Surrogate-model predictions

Within surrogate HSE06, interstitial sodium paired with an extra, interstitial nickel atom in monoclinic HfO2 is found to have a binding energy (positive if they attract) (Na_i(+1) + Ni_i(0) → Na_i–Ni_i(+1)) of 0.19 eV.